Surrogate-model predictions

ML-estimated HSE06 predicts that N on Si's site next to Y on C's site in 3C-SiC has a complex binding energy, N_Si(+1) + Y_C(+1) → N_Si–Y_C(+2) of 2.03 eV.